Surrogate-model predictions for possibly hypothetical materials (not simulated directly):

[ML-r2SCAN] ScWMnSi2 (I-4m2): least unscreened plasma energy over polarisations = 2.7 eV
[ML-r2SCAN] Sc6Zn2Al (P-62m): least unscreened plasma energy over polarisations = 1.4 eV
[ML-r2SCAN] Co6Cu5N (Immm): least unscreened plasma energy over polarisations = 3.1 eV
[ML-r2SCAN] Cu2CoGe3 (Cmmm): least unscreened plasma energy over polarisations = 4.1 eV
[ML-r2SCAN] Sr3Ru3GeTe2 (P-62m): least unscreened plasma energy over polarisations = 0.7 eV
[ML-r2SCAN+rVV10] Nd11As11Se10 (C2/m): least unscreened plasma energy over polarisations = 0.2 eV
[ML-r2SCAN] Pd9Zn2Sb (P4/mmm): least unscreened plasma energy over polarisations = 3.5 eV
[ML-r2SCAN] Y4ZnS3 (I4/mmm): least unscreened plasma energy over polarisations = 2.5 eV